Output of a DFT surrogate for possibly hypothetical materials.

rock salt-type KBr (001)/Zn (0001) interface; ML-r²SCAN+rVV10 (remark: this method failed a lab check); ideal work of separation 0.31 J m⁻²
HfO2 (001) (baddeleyite type)/Tl (0001) interface; ML-r²SCAN+rVV10 (remark: this method failed a lab check); ideal work of separation 0.54 J m⁻²
Tl(0001) on Ti-ended Ti2GaC(0001) (211 MAX structure); ML-r²SCAN+rVV10 (remark: this method failed a lab check); ideal work of separation 2.44 J m⁻²
rock salt-type LiCl (001)/Al3Sc (111) interface; ML-r²SCAN+rVV10 (remark: this method failed a lab check); ideal work of separation 0.29 J m⁻²
CuAl2-type W2B (101)/Au (111) interface; ML-r²SCAN+rVV10 (remark: this method failed a lab check); ideal work of separation 3.47 J m⁻²
CrB-type NbB (010)/Au (111) interface; ML-r²SCAN+rVV10 (remark: this method failed a lab check); ideal work of separation 3.63 J m⁻²
Pb(111) on CaWO4(112) (scheelite structure); ML-r²SCAN+rVV10 (remark: this method failed a lab check); ideal work of separation 0.34 J m⁻²
orthorhombic perovskite-type CaSnO3 (001)/Fe (110) interface; ML-r²SCAN+rVV10 (remark: this method failed a lab check); ideal work of separation 2.58 J m⁻²
W-terminated tungsten carbide-type WC (0001)/Sb (0001) interface; ML-r²SCAN+rVV10 (remark: this method failed a lab check); ideal work of separation 1.70 J m⁻²
ilmenite-type ZnTiO3 (10−14)/Rh (111) interface; ML-r²SCAN+rVV10 (remark: this method failed a lab check); ideal work of separation 1.50 J m⁻²
fluorite-type CdF2 (110)/In (101) interface; ML-r²SCAN+rVV10 (remark: this method failed a lab check); ideal work of separation 0.87 J m⁻²
Tl(0001) on VC(110) (rock salt structure); ML-r²SCAN+rVV10 (remark: this method failed a lab check); ideal work of separation 1.84 J m⁻²
SrO-terminated cubic perovskite-type SrTiO3 (001)/AgMg (110) interface; ML-r²SCAN+rVV10 (remark: this method failed a lab check); ideal work of separation 0.83 J m⁻²
Ag(001) on ScN(001) (rock salt structure); ML-r²SCAN+rVV10 (remark: this method failed a lab check); ideal work of separation 1.06 J m⁻²
Pb(111) on OsO2(110) (rutile structure); ML-r²SCAN+rVV10 (remark: this method failed a lab check); ideal work of separation 1.54 J m⁻²
scheelite-type PbWO4 (101)/In (101) interface; ML-r²SCAN+rVV10 (remark: this method failed a lab check); ideal work of separation 0.41 J m⁻²
Al(001) on La2SiO5(−101) (X1 oxyorthosilicate structure); ML-r²SCAN+rVV10 (remark: this method failed a lab check); ideal work of separation 0.95 J m⁻²
V-terminated 211 MAX-type V2AlC (0001)/Bi (0001) interface; ML-r²SCAN+rVV10 (remark: this method failed a lab check); ideal work of separation 1.84 J m⁻²
SiO2 (111) (α-cristobalite type)/Sr (111) interface; ML-r²SCAN+rVV10 (remark: this method failed a lab check); ideal work of separation 1.57 J m⁻²
Ba(110) on TiO2-ended SrTiO3(001) (cubic perovskite structure); ML-r²SCAN+rVV10 (remark: this method failed a lab check); ideal work of separation 2.07 J m⁻²
fluorite-type CaF2 (110)/CoAl (110) interface; ML-r²SCAN+rVV10 (remark: this method failed a lab check); ideal work of separation 0.53 J m⁻²
TiO2-terminated cubic perovskite-type BaTiO3 (001)/Ga (010) interface; ML-r²SCAN+rVV10 (remark: this method failed a lab check); ideal work of separation 1.03 J m⁻²
TaN (10−10) (tungsten carbide type)/Sc (0001) interface; ML-r²SCAN+rVV10 (remark: this method failed a lab check); ideal work of separation 3.88 J m⁻²
rock salt-type TiN (001)/Cu3Au (111) interface; ML-r²SCAN+rVV10 (remark: this method failed a lab check); ideal work of separation 1.81 J m⁻²